ML estimates (not first-principles results).

CaCdOTe (P-1) by ML-r2SCAN shifted to the HSE06 gap → predicted energy difference ΔE (absorption onset minus band gap) 0.14 eV